Formula, Symmetry, Theory, Result
cubic Ag3Sn4F12, "Im-3, #204", ML-r²SCAN, crystal binding energy relative to isolated atoms 3.70 eV/atom
tetragonal CsFe11Al3Se2, "P4/mmm, #123", ML-r²SCAN, density of states at the Fermi level 0.501 per eV per atom
triclinic Cs2KNaThTe8, "P-1, #2", ML-r2SCAN+rVV10, electron effective mass along c 1.12 m₀
monoclinic C10H10N2O4, "P2_1/c, #14", ML-r2SCAN+rVV10, average volume per atom 9.02 Å^3/atom
orthorhombic La4Bi2Se2SO18, "P2_12_12, #18", ML-r2SCAN+rVV10, mdh* 6.3 m₀
orthorhombic YAl4AgPdPt, "Cmm2, #35", ML-r²SCAN, negative of the ratio of the real to the imaginary part of the permittivity at 633 nm 0.20
rhombohedral Be3V2O8, "R-3m, #166", ML-r²SCAN, electron effective mass along c 6.1 m₀
monoclinic ZrMn3Cr3Ir, "Cm, #8", ML-r²SCAN, bulk modulus B 102 GPa